Wherever a method is named below, the value is a machine-learned estimate of what it would give, not a calculation or measurement. Some random noise has been added.

In ML-r2SCAN, the segregation energy (minimum dopant energy over interface sites minus its energy within the semiconductor) associated with the C_i defect at the Si(001) face beneath a layer of HfRh (relaxed from COD 1522742) (remark: an idealized interface) is -3.50 eV.
For the minimum segregation energy (interface minus semiconductor interior, at the most favourable site) of Zn at an interstitial site at the interface of Sr5Ge3 on SiGe(001) (remark: an idealized interface), ML-r2SCAN yields -2.2 eV.
For the complex formed when interstitial Al joins a vacancy decorated with two Bi on adjacent substitutional sites in germanium (remark: all defects neutral), the ML-HSE06 interstitial-to-cluster binding energy is 3.4 eV.
We consider an interstitial vanadium atom at the interface of PdTe on Si(111) (remark: an idealized interface), for which the ML-r2SCAN dopant segregation energy (best interface site relative to the semiconductor interior, negative if the interface is preferred) is -1.4 eV.
The defect binding energy (pair and separate parts all uncharged, positive means bound) that ML-HSE06 assigns to a vacant Ge site in SiGe, ordered as zinc blende (the real alloy is random) after capturing the N interstitial is about 2.3 eV.
Applied to the Mo interstitial held at the In4V complex in germanium, ML-HSE06 gives the trapping energy (energy released when the neutral cluster binds one more neutral interstitial) as 1.77 eV.
Density functional theory with ML-r2SCAN puts the relaxed separation work (lower of the values for leaving the impurity on the film or on the substrate) for the W(110)/Pd2Si(11-21) (Fe2P structure) interface with 0.12 ML of B (remark: not checked against measurements) at 3.3 J/m².
In this work, the dopant segregation energy (best interface site relative to the semiconductor interior, negative if the interface is preferred) for the NiSi/SiGe(110) heterointerface hosting Cu at an interstitial site (remark: an idealized interface) at the ML-r2SCAN level is -1.91 eV.
Using ML-r2SCAN+rVV10, we find that the relaxed work of adhesion for the CuZn(110)/N-ended tungsten carbide-type TaN(0001) interface after the addition of an amount of H equivalent to 1/4 ML (remark: this method has passed no lab check, and failed one on pairs that react) is 1.7 J/m2.
We consider W on the Si sublattice in the first coordination shell of substitutional Zr on the Si site in silicon, for which the ML-HSE06 binding energy (neutral pair relative to its separate neutral parts, positive if bound) is 2.2 eV.
The ML-r2SCAN value of the interface segregation energy (lowest-energy interface site minus semiconductor bulk site) for one N atom in an interstitial position in the interfacial region of Au/Ge(001) (remark: an idealized interface) is -1.16 eV.
Entry for the Au interstitial attached to the Zn4V complex in Si: ML-HSE06 attachment energy (one extra neutral interstitial joining a neutral cluster, positive if bound) = 3.69 eV.
The ML-HSE06 interstitial-to-cluster binding energy for an interstitial Pd atom added to the vacancy-dopant cluster P2V in germanium (remark: all defects neutral) is 3.7 eV.
